Estimated by a model fitted to DFT

At the ML-estimated HSE06 hybrid DFT level, the Cu-Sb pair (Cu$_{\mathrm{i}}$–Sb$_{\mathrm{Si}}$) in 4H-silicon carbide in P6$_{3}$mc (remark: shallow levels aren't counted) shows a transition level below conduction band (+2/0) of 1.02 eV.

At the ML-estimated HSE06 hybrid DFT level, the Mn-In pair (Mn$_{\mathrm{i}}$–In$_{\mathrm{Ga}}$) in gallium nitride shows a binding energy (positive if they attract) (In_Ga(0) + Mn_i(0) → In_Ga–Mn_i(0)) of 0.09 eV.

According to surrogate HSE06 hybrid DFT, the Ca-Ca pair (Ca$_{\mathrm{Hf}}$–Ca$_{\mathrm{Hf}}$) in baddeleyite-type hafnia has a binding energy (positive if they attract) (Ca_Hf(-2) + Ca_Hf(0) → Ca_Hf–Ca_Hf(-2)) of 0.86 eV.

At the ML-HSE06 hybrid DFT level, the Re-In pair (Re$_{\mathrm{Si}}$–In$_{\mathrm{Si}}$) in silicon shows a binding energy (positive if they attract) (In_Si(-1) + Re_Si(+1) → In_Si–Re_Si(0)) of 0.96 eV.